Estimates for ideal, clean interfaces

When P21/c Co2Al9(001) on P63/mmc Ho(0001) is calculated with estimated r²SCAN+rVV10, the ideal work of separation is 3.09 J m⁻².
When CoAl(110) on InTaO4(010) (wolframite structure) is calculated with estimated r²SCAN+rVV10 (remark: this method failed a lab check: a work of adhesion's change between two substrates), the ideal work of separation is 1.81 J m⁻².
We ran estimated r²SCAN+rVV10 on Pt3Ge2(100) (Pnma) on a nickel antimonide (10-10) (P63/mmc) substrate and found that its ideal work of separation is 1.98 J m⁻².
We ran estimated r²SCAN+rVV10 on titanium digermanide (010) (Fddd) on a potassium fluoride (100) (Fm-3m) substrate (remark: this method failed a lab check: work of separation) and found that its ideal work of separation is 0.34 J m⁻².
When niobium pentoxide (100) (C2/c) on a germanium monosulfide (100) (Pnma) substrate is calculated with estimated r²SCAN+rVV10, the ideal work of separation is 0.37 J m⁻².
When the sodium(110)–lithium chloride (001) (rock salt type) interface is calculated with estimated r²SCAN+rVV10 (remark: this method failed a lab check: a work of adhesion's change between two substrates), the ideal work of separation is 0.25 J m⁻².
When Pbcn V2C(110) on P63/mmc Ti2AlN(0001) is calculated with estimated r²SCAN+rVV10, the ideal work of separation is 4.49 J m⁻².
When vanadium nitride (100) (Fm-3m) on a strontium zinc oxide (001) (Pnma) substrate is calculated with estimated r²SCAN+rVV10 (remark: this method failed a lab check: work of separation), the ideal work of separation is 1.61 J m⁻².
We ran estimated r²SCAN+rVV10 on ThNi2(10-11) (P6/mmm) on a Nb3Pt(100) (Pm-3n) substrate and found that its ideal work of separation is 3.88 J m⁻².
When tin(101) (I41/amd) on a Sr3BiN(110) (Pm-3m) substrate is calculated with estimated r²SCAN+rVV10 (remark: this method failed a lab check: work of separation), the ideal work of separation is 1.19 J m⁻².
We ran estimated r²SCAN+rVV10 on palladium(111) (Fm-3m) on a copper(II) sulfide (0001) (P63/mmc) substrate and found that its ideal work of separation is 1.99 J m⁻².
When P63/mmc Ti2InN(0001) on R-3m KLaO2(10-14) is calculated with estimated r²SCAN+rVV10 (remark: this method failed a lab check: work of separation), the ideal work of separation is 0.77 J m⁻².
We ran estimated r²SCAN+rVV10 on zirconium diboride (10-11) (P6/mmm) on a V3Sb(100) (Pm-3n) substrate and found that its ideal work of separation is 3.75 J m⁻².
We ran estimated r²SCAN+rVV10 on TmAu(100) (Pm-3m) on a CsS(101) (Immm) substrate (remark: this method failed a lab check: work of separation) and found that its ideal work of separation is 0.99 J m⁻².
When Pm-3m LuPd(100) on Pm-3m ThRh3(100) is calculated with estimated r²SCAN+rVV10, the ideal work of separation is 4.91 J m⁻².
We ran estimated r²SCAN+rVV10 on the molybdenum(110)–TiAl-terminated Ti3AlC(111) (antiperovskite type) interface (remark: this method has passed no lab check, and failed one on pairs that react) and found that its ideal work of separation is 5.24 J m⁻².
When Nb3Pt(111) (Pm-3n) on a lanthanum fluoride selenide (0001) (P63/mmc) substrate is calculated with estimated r²SCAN+rVV10 (remark: this method failed a lab check: work of separation), the ideal work of separation is 1.38 J m⁻².
When the Al3Sc(111)–hafnium silicate (100) (zircon type) interface is calculated with estimated r²SCAN+rVV10 (remark: this method failed a lab check: a work of adhesion's change between two substrates), the ideal work of separation is 0.98 J m⁻².
We ran estimated r²SCAN+rVV10 on tungsten(111) (Pm-3n) on a GST(0001) (P-3m1) substrate (remark: this method failed a lab check: work of separation) and found that its ideal work of separation is 3.13 J m⁻².
When tantalum dioxide (100) (P42/mnm) on a BaMg2Bi2(0001) (P-3m1) substrate is calculated with estimated r²SCAN+rVV10 (remark: this method failed a lab check: work of separation), the ideal work of separation is 0.84 J m⁻².
When AlTi4N3(0001) (P63/mmc) on a Pd13Te3(111) (Fd-3m) substrate is calculated with estimated r²SCAN+rVV10, the ideal work of separation is 4.35 J m⁻².
We ran estimated r²SCAN+rVV10 on the strontium(001)–dinickel boride (112) (CuAl2 type) interface (remark: this method has passed no lab check, and failed one on pairs that react) and found that its ideal work of separation is 2.36 J m⁻².
When ErMg(110) (Pm-3m) on a Ta5N6(0001) (P63/mcm) substrate is calculated with estimated r²SCAN+rVV10, the ideal work of separation is 2.91 J m⁻².
We ran estimated r²SCAN+rVV10 on ErAuSn(110) (F-43m) on a barium oxide (100) (Fm-3m) substrate and found that its ideal work of separation is 1.06 J m⁻².
We ran estimated r²SCAN+rVV10 on strontium(10-10) (P63/mmc) on an YGa2(10-11) (P6/mmm) substrate and found that its ideal work of separation is 1.5 J m⁻².
We ran estimated r²SCAN+rVV10 on Pd2B(010) (Pnnm) on a titanium hydride (101) (I4/mmm) substrate and found that its ideal work of separation is 2.17 J m⁻².
When bismuth ferrite (11-20) (R3c) on a cadmium telluride (110) (F-43m) substrate is calculated with estimated r²SCAN+rVV10, the ideal work of separation is 0.56 J m⁻².
When AgMg(110) on Sr2TiO4(001) (K2NiF4 structure) is calculated with estimated r²SCAN+rVV10 (remark: this method failed a lab check: a work of adhesion's change between two substrates), the ideal work of separation is 0.95 J m⁻².
When Pmmn Cu3Al(001) on Fm-3m KI(100) is calculated with estimated r²SCAN+rVV10 (remark: this method failed a lab check: work of separation), the ideal work of separation is 0.45 J m⁻².
We ran estimated r²SCAN+rVV10 on AuSn(0001) (P63/mmc) on a TbMg(100) (Pm-3m) substrate and found that its ideal work of separation is 3.3 J m⁻².
We ran estimated r²SCAN+rVV10 on YAG(110) (Ia-3d) on a lead fluoride (110) (Fm-3m) substrate and found that its ideal work of separation is 1.33 J m⁻².
When strontium hydride chloride (001) (P4/nmm) on a gallium arsenide (110) (F-43m) substrate is calculated with estimated r²SCAN+rVV10, the ideal work of separation is 0.21 J m⁻².